Rough figures, taken from calculations and perturbed at random.

The approximate dielectric-dependent hybrid with spin–orbit coupling data give the valence-band edge of LaAl0.5In0.5O3 above that of SrTiO3 for the LaAl0.5In0.5O3/SrTiO3 heterojunction, (001) orientation, at the in-plane lattice constant of SrTiO3 as about -0.31 eV.
Result for the β-Al0.5In0.25Ga1.25O3/β-Al0.75In0.25GaO3 heterojunction, (001) orientation, at the in-plane lattice constant of β-Ga2O3 (remark: this method failed a lab check: barrier for holes), approximate dielectric-dependent hybrid with spin–orbit coupling level, valence-band edge of β-Al0.5In0.25Ga1.25O3 above that of β-Al0.75In0.25GaO3: 0.23 eV.
Result for the PbHfO3/Ba0.5Pb0.5Sn0.5Ti0.5O3 heterojunction, (001) orientation, at the in-plane lattice constant of Ba0.5Pb0.5Sn0.5Ti0.5O3, approximate dielectric-dependent hybrid with spin–orbit coupling level, valence-band edge of PbHfO3 above that of Ba0.5Pb0.5Sn0.5Ti0.5O3: about 0.51 eV.
The approximate HSE06 with spin–orbit coupling prediction for the valence-band edge of AlAs above that of AlAs0.5625P0.4375 of the AlAs/AlAs0.5625P0.4375 heterojunction, (001) orientation, at the in-plane lattice constant of GaAs is about 0.08 eV.
Within the approximate HSE06 with spin–orbit coupling approximation, the valence-band edge of Si0.625Ge0.34375Sn0.03125 above that of Si0.1875Ge0.8125 for the Si0.625Ge0.34375Sn0.03125/Si0.1875Ge0.8125 heterojunction, (001) orientation, at the in-plane lattice constant of Ge takes the value -0.37 eV.
Turning to the Si0.4375Ge0.5625/Ge heterojunction, (001) orientation, at the in-plane lattice constant of Si0.5Ge0.5, the approximate HSE06 with spin–orbit coupling valence-band edge of Si0.4375Ge0.5625 above that of Ge amounts to -0.56 eV.
Estimated valence-band edge of AlN above that of In0.0625Al0.1875Ga0.75N for the AlN/In0.0625Al0.1875Ga0.75N heterojunction, (0001) orientation, at the in-plane lattice constant of AlN (remark: this method failed a lab check: barrier for holes) (approximate HSE06 with spin–orbit coupling): about -0.9 eV.
Within the approximate HSE06 with spin–orbit coupling approximation, the valence-band edge of GaAs0.1875Sb0.8125 above that of GaSb for the GaAs0.1875Sb0.8125/GaSb heterojunction, (001) orientation, at the in-plane lattice constant of InAs takes the value -0.11 eV.
For the valence-band edge of Si0.5625Ge0.4375 above that of Si0.65625Ge0.28125Sn0.0625 of the Si0.5625Ge0.4375/Si0.65625Ge0.28125Sn0.0625 heterojunction, (001) orientation, at the in-plane lattice constant of Si, approximate HSE06 with spin–orbit coupling yields about -0.18 eV.
The valence-band edge of AlAs0.9375Sb0.0625 above that of Al0.375Ga0.625As for the AlAs0.9375Sb0.0625/Al0.375Ga0.625As heterojunction, (001) orientation, at the in-plane lattice constant of Al0.375Ga0.625As, according to approximate HSE06 with spin–orbit coupling, is -0.32 eV.
The value we adopt for the approximate HSE06 with spin–orbit coupling valence-band edge of Si0.0625Ge0.84375Sn0.09375 above that of Zn0.5625Cd0.4375S0.6875Se0.3125 of Si0.0625Ge0.84375Sn0.09375/Zn0.5625Cd0.4375S0.6875Se0.3125 on Ge(110) is 1.8 eV.
Going by approximate HSE06 with spin–orbit coupling, the valence-band edge of MgS0.5Se0.5 above that of MgS0.75Se0.0625Te0.1875 for the MgS0.5Se0.5/MgS0.75Se0.0625Te0.1875 heterojunction, (001) orientation, at the in-plane lattice constant of InP should be about -0.62 eV.
The entry for the In0.1875Ga0.8125As/Al0.375Ga0.625As0.9375Sb0.0625 heterojunction, (001) orientation, at the in-plane lattice constant of GaAs records the approximate HSE06 with spin–orbit coupling valence-band edge of In0.1875Ga0.8125As above that of Al0.375Ga0.625As0.9375Sb0.0625 as 0.0 eV.
For the GaAs0.0625Sb0.9375/In0.25Ga0.75As0.5625Sb0.4375 heterojunction, (110) orientation, at the in-plane lattice constant of InAs, the approximate HSE06 with spin–orbit coupling valence-band edge of GaAs0.0625Sb0.9375 above that of In0.25Ga0.75As0.5625Sb0.4375 is 0.40 eV.
We consider the GaAs0.8125Sb0.1875/Al0.5625Ga0.4375As0.8125Sb0.1875 heterojunction, (001) orientation, at the in-plane lattice constant of GaAs, for which the approximate HSE06 with spin–orbit coupling valence-band edge of GaAs0.8125Sb0.1875 above that of Al0.5625Ga0.4375As0.8125Sb0.1875 is about 0.41 eV.
With approximate dielectric-dependent hybrid with spin–orbit coupling, the valence-band edge of LaYO3 above that of BiIn0.5Y0.5O3 for the LaYO3/BiIn0.5Y0.5O3 heterojunction, (001) orientation, at the in-plane lattice constant of BiIn0.5Y0.5O3 is about -0.56 eV.
When the Zn0.1875Cd0.4375Mg0.375S/Hg0.375Zn0.3125Cd0.3125S heterojunction, (001) orientation, at the in-plane lattice constant of ZnSe is treated with approximate HSE06 with spin–orbit coupling, the valence-band edge of Zn0.1875Cd0.4375Mg0.375S above that of Hg0.375Zn0.3125Cd0.3125S is about -0.4 eV.
